Neural-network predictions for known or invented materials.

With ML-r²SCAN+U, we obtain for ZnMn₃(SSe₄)₆ [R3, No. 146] an E_form of -0.19 eV/atom. Calculations on La₄Ir₂Ge₃ [C2/m, No. 12] with ML-DFT-r2SCAN yield a plasma frequency of 2.33 eV. With ML-r²SCAN with HSE06's shift, we obtain for non-crystalline Ag₁₀S₃₈Se₃₀Zr₂₂ (remark: a learned potential made the glass; this method failed a lab check) a predicted E_g (Tauc) of 1.66 eV. Calculations on Ba2In7Sn [P-4m2] with ML-DFT-r2SCAN yield a plasma frequency of 4.04 eV. Calculations on AlAs0.4375P0.5625/Si0.71875Ge0.28125 on GaAs(001) with ML-HSE06 with spin–orbit coupling (remark: this method failed a lab check) yield a conduction band step from AlAs₀.₄₃₇₅P₀.₅₆₂₅ to Si₀.₇₁₈₇₅Ge₀.₂₈₁₂₅ of -0.17 eV. With ML-r²SCAN+rVV10 with HSE06 band edges, we obtain for I4/mmm NbPd3(112) on P63/mmc SrCuAs(10-12) (remark: this method failed a lab check) a barrier height Φ_Bn of 0.50 eV. Calculations on NbClF₈ [Pcca, No. 54] with ML-DFT-r2SCAN yield a mean linear CTE at 300 K of 33.1 ×10⁻⁶ K⁻¹. Calculations on Y₅Rh₄ [Pnma, No. 62] with ML-DFT-r2SCAN yield an E_form of -0.80 eV/atom. Calculations on the H interstitial (Hᵢ) in ordered Cd₀.₇₅Zn₀.₂₅Te [I-42m, No. 121] with an ML model of the study of a defect (r²SCAN, against HSE06's band edges) (remark: further charges may be stable) yield an E_form (mid-gap Fermi level, growth conditions favoring the defect) of 1.98 eV. With ML-DFT-r2SCAN, we obtain for the (100) surface of La₆SnP₂Te₃ [C2/m, No. 12] a surface formation energy of 0.56 J m-2. Calculations on a neutral vacancy on the Sr sublattice (VSr) in Sr₈Ni₈O₂₃ [I4mm, No. 107] (Sr-rich regime) with ML-r²SCAN+U yield a defect formation enthalpy ΔH_f of 9.53 eV. With ML-DFT-PBEsol, we obtain for Sc₂In₂N₃ [R-3m, No. 166] an E_form of -1.13 eV/atom.